Values estimated by a neural network for real and hypothetical materials (not simulated directly):

Pd₈Co₃Ga₂₄Y₆ [I4/mcm, no. 140], (001) surface
functional: an ML model of the study of adsorption in HSE06+D4 (starting from r2SCAN's structures)
HSE06-D4 adsorption energy of CO: -1.37 eV

IrO₂(100) contact to Sc₄C₃(110)
functional: ML-r2SCAN+rVV10 with HSE06 band edges
remark: this method failed a lab check
Schottky barrier to the conduction band: 1.16 eV

Rb2LiSc5Nb2W6O32 [P2]
functional: ML-HSE06
ΔEf: -2.69 eV atom⁻¹

K₂Y₂B₂P₄O₁₈H₂ [P-1, no. 2]
functional: ML-r2SCAN
bulk modulus B: 64 GPa

melt-quenched amorphous CoY (atomic ratio Co:Y = 78:22)
functional: ML-r2SCAN
remark: a learned potential made the glass; the modulus is about 15% above a fully relaxed glass's
Young's modulus of elasticity: 95 GPa

CoLiC₄O₄ [P-43m, no. 215]
functional: ML-r2SCAN
direction-averaged phonon thermal conductivity of the isotopically pure crystal at 300 K from the Boltzmann transport equation with r2SCAN: 1.72 W m⁻¹ K⁻¹

AlIn₅Rh₆ [Cmmm, no. 65]
functional: ML-PBEsol
shear modulus G: 69 GPa

MgRb₄Br₆ [R-3c, no. 167]
functional: ML-r2SCAN+rVV10
conduction-band effective mass: 0.37 m_0

Zn₂Zr₂Ta [P4/mbm, no. 127], (211) surface
functional: ML-RPBE
adsorption energy of atomic hydrogen at the GGA-RPBE level: -1.03 eV

La₂LiBO₆ [Immm, no. 71], at a temperature of 300 K
functional: ML-r2SCAN
lattice thermal conductivity κl in the absence of isotopic disorder: 2.76 W m⁻¹ K⁻¹

Rh(111) on Li2SiO3(100) (lithium metasilicate structure)
functional: ML-r2SCAN+rVV10 with HSE06 band edges
Schottky barrier to the conduction band: 3.65 eV

ZnHf₂CsSb₃ [I4/mmm, no. 139]
functional: ML-r2SCAN
predicted energy band gap: 0.00 eV

YSnGePd₂ [P3₁21, no. 152]
functional: ML-r2SCAN
bulk resistivity at room temperature: 37.4 μΩ·cm

PbGeS₂ [R3m, no. 160]
functional: ML-vdW-DF-cx
predicted energy band gap: 0.39 eV

C6H4N3Cl [P-1]
functional: ML-HSE06
predicted energy band gap: 3.68 eV

crystalline Ti₃HfN₄/HfO₂ gate stack
functional: ML-r2SCAN
remark: a learned potential made the glass; this method failed a lab check
effective metal work function: 3.61 eV

PbTeO₃ [P2₁/c, no. 14], (10-2) surface
functional: ML-r2SCAN
VBM depth below vacuum: 5.50 eV

Fm-3m Au(110) on P42/mnm MgF2(110)
functional: ML-r2SCAN+rVV10 with HSE06 band edges
remark: this method failed a lab check
Schottky barrier to the conduction band: 3.19 eV

Na14Be2ZnTe17 [P-62m]
functional: ML-r2SCAN+D3
predicted energy band gap: 0.65 eV

Mn5Cu2Ni10Pd3N5 [P1]
functional: ML-r2SCAN
bulk modulus B: 178 GPa

bcc Ta, W at infinite dilution
functional: ML-r2SCAN
E_sol relative to the pure solute element: -0.17 eV

Au₈Rh₆PtGa₂Y [Cm, no. 8]
functional: ML-r2SCAN+rVV10
predicted energy band gap: 0.00 eV

P [R-3m, no. 166], Sn at infinite dilution
functional: ML-r2SCAN+rVV10
E_sol relative to the pure solute element: 0.77 eV

Li₂OHF [Pnma, no. 62], missing H atom (v_H)
functional: ML-HSE06
remark: further charges may be stable
charge-state transition level (0/-1) referenced to the VBM: 2.86 eV

TiAlLuZnO₆ [P-1, no. 2]
functional: ML-r2SCAN
total (electronic + ionic) dielectric constant: 21.0

In₂LaBO₆ [Amm2, no. 38], (051) surface
functional: ML-r2SCAN
specific surface energy: 1.00 J/m²

C₉H₁₂OS₅ [P-1, no. 2], (001) surface, from the bulk band edges
functional: ML-r2SCAN
VBM depth below vacuum: 4.73 eV

Ba in the Pt matrix (T = 600 K)
functional: ML-r2SCAN
grain boundary segregation free energy: -1.96 eV

MoAl₃Nb₃HfO₁₃ [P-62m, no. 189]
functional: ML-HSE06
predicted energy band gap: 1.75 eV

PbY₄OSe₆ [P6₃mc, no. 186]
functional: ML-r2SCAN
conduction-band effective mass: 1.50 m_0

amorphous Ta79Nb10Ge6Bi5 oxide
functional: ML-r2SCAN with HSE06's shift
remark: a learned potential made the glass; this method failed a lab check
predicted Tauc gap: 4.50 eV

CdLaFrTe₃ [Cmcm, no. 63]
functional: ML-r2SCAN+rVV10
predicted energy band gap: 2.04 eV